A fitted model's guesses (not calculations).

| compound | method | remark | Young's modulus [GPa] |
|---|---|---|---|
| a-Ge0.22P0.08Te0.23S0.47 | ML-r2SCAN+rVV10 | a learned potential made the glass | 17 |
| a-HfGePbOxNy (Hf:Ge:Pb = 67:25:8, O:N = 86:14) | ML-r2SCAN+rVV10 | a learned potential made the glass | 120 |
| a-NbSnOxNy (Nb:Sn = 60:40, O:N = 50:50) | ML-r2SCAN+rVV10 | a learned potential made the glass | 111 |
| Co0.47Al0.12Cr0.09P0.32 metallic glass | ML-r2SCAN | a learned potential made the glass; the modulus is about 15% above a fully relaxed glass's | 170 |
| a-Hf0.65Lu0.35O1.825 | ML-r2SCAN+rVV10 | a learned potential made the glass | 139 |
| amorphous Mg43Sn36Se21 oxide | ML-r2SCAN+rVV10 | a learned potential made the glass | 107 |
| a-P0.39Te0.3S0.31 | ML-r2SCAN+rVV10 | a learned potential made the glass | 18 |
| a-Al0.58Sn0.32Ta0.1O1.76 | ML-r2SCAN+rVV10 | a learned potential made the glass | 147 |